Estimated by a model fitted to DFT

| compound | theory | remark | work of separation [J/m²] |
|---|---|---|---|
| interface between Ag(111) and fluorite-structured CeO2(111) | estimated r2SCAN+rVV10 | this method failed a lab check: a work of adhesion's change between two substrates | 0.9 |
| W(100) (Im-3m)/Hf(10-11) (P63/mmc) interface | estimated r2SCAN+rVV10 | - | 5.65 |
| ThNi2(10-11) (P6/mmm)/AlTi4N3(0001) (P63/mmc) interface | estimated r2SCAN+rVV10 | - | 3.9 |
| interface between NiAl(110) and rhombohedral trifluoride-structured AlF3(11−20) | estimated r2SCAN+rVV10 | this method failed a lab check: a work of adhesion's change between two substrates | 0.52 |
| Cs2Se3(010) (Cmc21)/AlAs(100) (F-43m) interface | estimated r2SCAN+rVV10 | - | 0.69 |
| Fm-3m Ag(111) on Pnma IrGe(001) | estimated r2SCAN+rVV10 | - | 2.05 |
| In(101) (I4/mmm)/LaH2(110) (Fm-3m) interface | estimated r2SCAN+rVV10 | - | 1.3 |
| Ni2Si(101) (Pnma)/CaH2(001) (Pnma) interface | estimated r2SCAN+rVV10 | this method failed a lab check: work of separation | 1.54 |
| VNi3(001) (I4/mmm)/GaAs(100) (F-43m) interface | estimated r2SCAN+rVV10 | this method failed a lab check: work of separation | 3.33 |
| I4/mmm K2UO4(001) on Pnnm In4Se3(010) | estimated r2SCAN+rVV10 | - | 0.19 |
| P63/mcm Hf5Si3(10-10) on Pbam Bi2Al4O9(100) | estimated r2SCAN+rVV10 | this method failed a lab check: work of separation | 2.23 |
| CuAl(10-1) (C2/m)/LaZn5(0001) (P6/mmm) interface | estimated r2SCAN+rVV10 | - | 2.59 |
| FeNi(001) (P4/mmm)/NiTe2(0001) (P-3m1) interface | estimated r2SCAN+rVV10 | - | 1.94 |
| Nb(100) (Im-3m)/BiCuS2(001) (Pnma) interface | estimated r2SCAN+rVV10 | this method failed a lab check: work of separation | 3.79 |
| MnPd(110) (P4/mmm)/Y4C5(100) (Pbam) interface | estimated r2SCAN+rVV10 | - | 1.85 |
| RhSi(111) (P213)/C(111) (Fd-3m) interface | estimated r2SCAN+rVV10 | this method failed a lab check: work of separation | 4.53 |